Estimates for ideal, clean interfaces

- Ho2O2Se(0001)/ZnTiO3(0001): estimated r2SCAN+rVV10 work of separation W_sep 1.12 J/m²
- Sn(101)/Pt2Te3(0001): estimated r2SCAN+rVV10 work of separation W_sep 0.53 J/m²
- Cu3Au(110)/ZrSi2(010): estimated r2SCAN+rVV10 work of separation W_sep 3.66 J/m²
- Ta(110) on CeO2(110) (fluorite structure): estimated r2SCAN+rVV10 (remark: this method failed a lab check: a work of adhesion's change between two substrates) work of separation W_sep 3.02 J/m²
- Nb3S4(11-20)/Ta(100): estimated r2SCAN+rVV10 work of separation W_sep 2.55 J/m²
- Fm-3m Na2Se(110) on I-42d CuAlSe2(110): estimated r2SCAN+rVV10 work of separation W_sep 0.59 J/m²
- Sn(100) on Al2O3(01−12) (corundum structure): estimated r2SCAN+rVV10 (remark: this method failed a lab check: a work of adhesion's change between two substrates) work of separation W_sep 0.52 J/m²
- Gd2BiO2(103)/HfSiO4(110): estimated r2SCAN+rVV10 (remark: this method failed a lab check: work of separation) work of separation W_sep 1.03 J/m²
- Pm-3m TiRe(110) on P21/m TiS3(001): estimated r2SCAN+rVV10 (remark: this method failed a lab check: work of separation) work of separation W_sep 3.72 J/m²
- PrHg(110)/Zr3Te(100): estimated r2SCAN+rVV10 work of separation W_sep 2.09 J/m²
- Au(111)/monoclinic MoO2(10-1): estimated r2SCAN+rVV10 work of separation W_sep 0.65 J/m²
- VP(10-10)/Cu2MgSiS4(010): estimated r2SCAN+rVV10 (remark: this method failed a lab check: work of separation) work of separation W_sep 0.74 J/m²